A fitted model's guesses:

At the ML-r2SCAN+rVV10 level, glassy La–Al–Hf–O (24.4 at.% La, 11.4 at.% Al, 3.5 at.% Hf and 60.7 at.% O) (remark: a learned potential made the glass) shows a formation energy E_f of -3.6 eV atom⁻¹.
According to ML-r2SCAN+rVV10, glassy GeSbSe (atomic ratio Ge:Sb:Se = 16:8:76) (remark: a learned potential made the glass) has a formation energy E_f of -0.1 eV atom⁻¹.
At the ML-r2SCAN+rVV10 level, amorphous Ni80Al20 oxynitride with 59% N (remark: a learned potential made the glass) shows a formation energy E_f of -0.7 eV atom⁻¹.
At the ML-r2SCAN+rVV10 level, glassy GeTeSe (atomic ratio Ge:Te:Se = 30:8:62) (remark: a learned potential made the glass) shows a formation energy E_f of -0.2 eV atom⁻¹.
According to ML-r2SCAN, non-crystalline NbSiBP (atomic ratio Nb:Si:B:P = 62:13:10:15) (remark: a learned potential made the glass) has a formation energy E_f of -0.5 eV atom⁻¹.
At the ML-r2SCAN+rVV10 level, glassy SiN:H (18 at.% Si, 63 at.% N and 19 at.% H, density 2.553 g/cm³) (remark: a learned potential made the glass) shows a formation energy E_f of -0.6 eV atom⁻¹.
At the ML-r2SCAN+rVV10 level, glassy NbGeSeS (atomic ratio Nb:Ge:Se:S = 14:45:18:23) (remark: a learned potential made the glass) shows a formation energy E_f of -0.3 eV atom⁻¹.
According to ML-r2SCAN+rVV10, glassy Ge–Ga–Te–Zn–O (16.2 at.% Ge, 12.9 at.% Ga, 5.4 at.% Te, 1.4 at.% Zn and 64 at.% O) (remark: a learned potential made the glass) has a formation energy E_f of -1.7 eV atom⁻¹.